Estimated by a model fitted to DFT

Task: estimate the surrogate HSE06 result for the Mg_Ti-Cu_i complex in rutile (TiO2).
Answer: energy gain upon Mg_Ti(-2) + Cu_i(0) → Mg_Ti–Cu_i(-2) 0.24 eV

Q: What does surrogate HSE06 give for a single Li atom replacing Ti and the Mg_Ti substitutional defect side by side in tetragonal SrTiO3 (remark: shallow levels aren't counted)?
A: The distance of the 0/-1 level below the conduction band is 2.86 eV.